Within ML-r²SCAN, HfPb(PO4)2 (space group C2/m) is found to have a Debye temperature (Θ_D) of 369 K.